{"compound": "Ti2Ni2Ge2O9", "space_group": "Pnma", "system": "evaluated at temperature T = 300 K", "method": "ML-r2SCAN+U", "percentage share of four-phonon interactions in the scattering of heat-conducting phonons": 4.26}
{"compound": "Ca3Ti8Cu24Re6Ni12", "space_group": "I4/mmm", "method": "ML-r²SCAN", "perceptual lightness L*": 80.6}